All results below come from a machine-learned surrogate that estimates what the named method would give; none is a calculation or measurement. Some random noise has been added.

With ML-estimated r2SCAN, the solute segregation energy (energy with the dopant at its preferred interface site less that with it in the semiconductor) for Sb on a host lattice site at the plane of contact between Rh and Ge(001) (remark: an idealized interface) is -1.10 eV.
We report the ML-estimated HSE06 defect binding energy (pair and separate parts all uncharged, positive means bound) for the nearest-neighbour pair of substitutional Sb on the O site and Pd at an interstitial site in β-Ga2O3 as 2.1 eV.
The ML-estimated r2SCAN prediction for the interface segregation energy (referenced to the dopant inside the semiconductor, negative if the best interface site attracts it) of substitutional Si at the interface of Yb3Ge5 on Ge(001) (remark: an idealized interface) is 0.0 eV.
For reference, the ML-estimated r2SCAN impurity-modified work of separation for FeB-type HfSi(111) covered first with 11.4 atoms/nm² of Cl and then with TiN(001) (remark: not checked against measurements) is about 0.6 J/m².
[ML-estimated HSE06] The neutral binding energy (referenced to the two isolated neutral defects, positive if pairing is favoured) for the P_Al substitutional defect and vanadium at an interstitial site in adjacent positions in the θ-Al2O3 lattice is 3.25 eV.
When Li at an interstitial site adjacent to an extra Au atom between lattice sites in rutile GeO2 is treated with ML-estimated HSE06, the neutral-pair binding energy is 1.7 eV.
Estimated complex binding energy (sum of the two neutral formation energies minus that of the neutral pair) for the first-neighbour pair formed by Si substituting for As and a single Cl interstitial in zinc-blende GaAs (ML-estimated HSE06): about 1.3 eV.
Our ML-estimated HSE06 estimate of the defect binding energy (pair and separate parts all uncharged, positive means bound) for the 1NN complex of F at a site normally held by S with the Au-on-W substitution in WS2 (P63/mmc) is 2.31 eV.
The film-substrate work of separation (including relaxation, with the impurity remaining on the surface where it is more stable) obtained with ML-estimated r2SCAN+rVV10 for the AgMg(110)/ScB2(10-11) (aluminium diboride structure) boundary decorated with C impurities at 3.6e14 cm⁻² (remark: this method has passed no lab check, and failed one on pairs that react) is 1.9 J/m2.
